Surrogate-model predictions

1. P4/mbm Mo3B2(110) on P63/mmc Ru(10-11): ML-predicted r2SCAN+rVV10 interfacial work of separation 6.1 J m-2
2. Pnnm PtGe2(110) on Ibam SiSe2(010): ML-predicted r2SCAN+rVV10 (remark: this method failed a lab check: work of separation) interfacial work of separation 0.2 J m-2
3. oP10-CrB4(001) on top of rhombohedral B13C2(0001): ML-predicted r2SCAN+rVV10 interfacial work of separation 4.3 J m-2
4. orthorhombic perovskite LaCrO3(100) on top of tetragonal MgF2(110): ML-predicted r2SCAN+rVV10 interfacial work of separation 0.9 J m-2
5. Fddd TiGe2(001) on P63/mmc AlTi4N3(0001): ML-predicted r2SCAN+rVV10 interfacial work of separation 4.8 J m-2
6. Fm-3m Ag(100) on Fm-3m Ir(110): ML-predicted r2SCAN+rVV10 interfacial work of separation 3.2 J m-2
7. cubic LuMg(110) on top of tetragonal ZrAl3(001): ML-predicted r2SCAN+rVV10 interfacial work of separation 2.6 J m-2
8. B2 TlCl(110) on top of triclinic HfZrO4(001) [baddeleyite (001)]: ML-predicted r2SCAN+rVV10 interfacial work of separation 0.7 J m-2
9. Pb(111) bonded to Sr-terminated SrSnO3(010) (orthorhombic perovskite structure): ML-predicted r2SCAN+rVV10 (remark: this method failed a lab check: a work of adhesion's change between two substrates) interfacial work of separation 0.6 J m-2
10. rhombohedral LiCoO2(0001) on top of cubic HfO2(110): ML-predicted r2SCAN+rVV10 interfacial work of separation 1.8 J m-2
11. hexagonal YGa2(11-20) on top of hexagonal NbN(10-12): ML-predicted r2SCAN+rVV10 interfacial work of separation 2.8 J m-2
12. Cmcm CaTi2O4(001) on P63/mmc TaS2(0001): ML-predicted r2SCAN+rVV10 interfacial work of separation 2.2 J m-2
13. tetragonal MnPd(110) on top of tetragonal VNi3(001): ML-predicted r2SCAN+rVV10 interfacial work of separation 4.1 J m-2
14. cubic NiAl(110) on top of C15 PrPt2(110): ML-predicted r2SCAN+rVV10 interfacial work of separation 3 J m-2
15. face-centered cubic Au(100) on top of monoclinic MoO2(10-1): ML-predicted r2SCAN+rVV10 interfacial work of separation 0.7 J m-2
16. ζ-Fe2N-type V2C(110) on top of monoclinic ScTaO4(110): ML-predicted r2SCAN+rVV10 (remark: this method failed a lab check: work of separation) interfacial work of separation 3.1 J m-2